Learned estimates of DFT results for materials that may not exist.

ML-r2SCAN run on Sc4Au5Ti2 (P2/m) finished: absorption cross section per particle volume (C_abs/V) for a small sphere immersed in water, 700 to 1350 nm = 5.82 μm²/μm³